- Zn8InGa3Hg2S16 in P-1: ML-r2SCAN+rVV10 E_f -0.81 eV/atom
- AlN(0001)/LaPb3 interface: ML-DFT (r2SCAN) areal energy density of the interface 1.30 J/m^2